# Predictions of a model fitted to DFT for possibly hypothetical materials

With ML-r²SCAN, we obtain for ScGa2Cu (Cmcm) a Drude plasma frequency of 4.29 eV.